Compound, Method, Remark, eWF [eV]
Pd3Be gate on amorphous HfO2, ML-DFT (r2SCAN), a learned potential made the glass; this method failed a lab check, 4.6
"Ru3Cr gate on amorphous Al2O3, with 7 interfacial O atoms per nm²", ML-DFT (r2SCAN), a learned potential made the glass; this method failed a lab check, 5.6
Au3Bi gate on amorphous Al2O3, ML-DFT (r2SCAN), a learned potential made the glass; this method failed a lab check, 4.4
"BaLa gate on amorphous HfSiO4, with 2 interfacial O atoms per nm²", ML-DFT (r2SCAN), a learned potential made the glass; this method failed a lab check, 3.6
Re3Ti gate on amorphous SiO2, ML-DFT (r2SCAN), a learned potential made the glass; this method failed a lab check, 4.0
TiN gate on amorphous HfO2, ML-DFT (r2SCAN), a learned potential made the glass; this method failed a lab check, 3.6
Sn3W on amorphous HfO2, ML-DFT (r2SCAN), a learned potential made the glass; this method failed a lab check, 4.3
largely disordered CdTc on amorphous HfO2, ML-DFT (r2SCAN), a learned potential made the glass; this method failed a lab check, 3.9
crystalline YC gate on amorphous ZrO2, ML-DFT (r2SCAN), a learned potential made the glass; this method failed a lab check, 3.5
crystalline Pd3Ti gate on amorphous ZrO2, ML-DFT (r2SCAN), a learned potential made the glass; this method failed a lab check, 4.1
Zn3Lu on amorphous ZrO2, ML-DFT (r2SCAN), a learned potential made the glass; this method failed a lab check, 3.7
Ru3Ta gate on amorphous SiO2, ML-DFT (r2SCAN), a learned potential made the glass; this method failed a lab check, 4.2
crystalline Mo3NbN4 gate on amorphous ZrO2, ML-DFT (r2SCAN), a learned potential made the glass; this method failed a lab check, 3.8
Sc3Cd on amorphous ZrO2, ML-DFT (r2SCAN), a learned potential made the glass; this method failed a lab check, 3.6
crystalline V3NbN4 on amorphous HfSiO4 with 4.5 O/nm² between them, ML-DFT (r2SCAN), a learned potential made the glass; this method failed a lab check, 5.6
W3Ta on amorphous HfSiO4 with 2 O/nm² between them, ML-DFT (r2SCAN), a learned potential made the glass; this method failed a lab check, 4.3
crystalline VC on amorphous HfO2 with 4.5 O/nm² between them, ML-DFT (r2SCAN), a learned potential made the glass; this method failed a lab check, 4.0
NiTc on amorphous ZrO2, ML-DFT (r2SCAN), a learned potential made the glass; this method failed a lab check, 4.3
"AuLa gate on amorphous HfO2, with 2 interfacial O atoms per nm²", ML-DFT (r2SCAN), a learned potential made the glass; this method failed a lab check, 3.4
GaTa gate on amorphous HfSiO4, ML-DFT (r2SCAN), a learned potential made the glass; this method failed a lab check, 4.4
crystalline Ta3HfC4 gate on amorphous Al2O3, ML-DFT (r2SCAN), a learned potential made the glass; this method failed a lab check, 3.8
crystalline PtN gate on amorphous ZrO2, ML-DFT (r2SCAN), a learned potential made the glass; this method failed a lab check, 4.6
BiZn gate on amorphous Al2O3, ML-DFT (r2SCAN), a learned potential made the glass; this method failed a lab check, 4.1
Ti3Fe gate on amorphous HfSiO4, ML-DFT (r2SCAN), a learned potential made the glass; this method failed a lab check, 3.9